README: all listed values are machine-learned estimates of what the stated method would give and should not be cited as calculations or measurements. Some random noise has been added.

Entry for an added S atom on top of the layer in the first coordination shell of an added Au atom on top of the layer in monolayer MoTe2 (remark: all defects neutral): estimated HSE06 binding energy = 1.7 eV.
Checked the estimated HSE06 neutral-pair binding energy (positive when the pair is more stable than its separate neutral parts) for Mn at an interstitial site adjacent to Pd at an interstitial site in bulk 2H-MoS2 and got 1.4 eV.
Method: estimated HSE06; property: binding energy (cost of moving the two defects far apart, all species neutral); structure: P on the F sublattice adjacent to Na occupying one Ca site in fluorite CaF2; value: about 2.6 eV.
Method: estimated HSE06; property: pair stabilization energy (energy saved by combining two neutral defects into a neutral complex); structure: Se on the As sublattice in the first coordination shell of Ge at a site normally held by Ga in GaAs; value: -0.24 eV.
Based on estimated HSE06, the binding energy for Ta occupying one Cd site adjacent to the Cr_Cd substitutional defect in CdTe (F-43m) (remark: all defects neutral) is estimated at 0.5 eV.
For reference, the estimated HSE06 binding energy (drop in energy from two distant neutral defects to one neutral pair) for a defect pair in bulk 2H-WS2 with an extra Ru atom between lattice sites next to a single Na interstitial is 0.9 eV.
For the Zr_i defect in the first coordination shell of one Zr atom in an interstitial position in θ-Al2O3, we find the estimated HSE06 neutral-pair binding energy to be about 0.9 eV.
Estimated HSE06 puts the binding energy (cost of moving the two defects far apart, all species neutral) for the nearest-neighbour pair of a single W interstitial and a single P atom replacing Sn in SnO at 0.2 eV.
Estimated HSE06 puts the binding energy for Mo on the B sublattice next to the Sb-on-As substitution in BAs (remark: all defects neutral) at about 1.1 eV.
Our estimated HSE06 estimate of the binding energy (drop in energy from two distant neutral defects to one neutral pair) for C at an interstitial site in the first coordination shell of an extra Cr atom between lattice sites in LaAlO3 is 5.32 eV.
The estimated HSE06 number for the binding energy (cost of moving the two defects far apart, all species neutral) of one Ni atom in place of a host W atom and a single Bi atom replacing W on neighbouring sites in monolayer WS2 is 1.29 eV.
Within the estimated HSE06 approximation, the pair binding energy for Bi occupying one As site next to one Ti atom in place of a host B atom in zinc-blende BAs (remark: all defects neutral) takes the value 1.3 eV.
We consider the first-neighbour pair formed by interstitial B and Ba substituting for In in InGaAs2 (P-4m2), for which the estimated HSE06 pair binding energy (energy of the isolated neutral defects minus that of the neutral pair) is 1.4 eV.
This section concerns a pair of adjacent defects in zinc-blende BAs comprising substitutional Sn on the B site and one Ni atom in place of a host B atom (remark: all defects neutral), whose pairwise binding energy in estimated HSE06 is 0.63 eV.
For substitutional Sb on the O site immediately neighbouring a single Ni atom replacing Sc in bixbyite Sc2O3, we find the estimated HSE06 pairing energy (isolated neutral defects minus neutral pair, positive if bound) to be 3.0 eV.
As for one Te atom in place of a host As atom adjacent to Nb substituting for Al in zinc-blende AlAs, the binding energy (energy released when two neutral defects form a neutral pair) with estimated HSE06 comes out at 0.40 eV.
In this work, the binding energy (neutral pair relative to its separate neutral parts, positive if bound) for the Te vacancy directly beside the Cu interstitial in zinc-blende ZnTe at the estimated HSE06 level is 1.6 eV.
